Surrogate-model predictions

carborundum (SiC) (P6_3mc, No. 186), N hopping between interstitial positions, 4H, +1 charge state | ML-r²SCAN | migration barrier 2.48 eV
calcium difluoride (CaF2) (Fm-3m, No. 225), migration of the Te(F)–V(F) pair, fluorite-type, neutral | ML-HSE | migration barrier 2.36 eV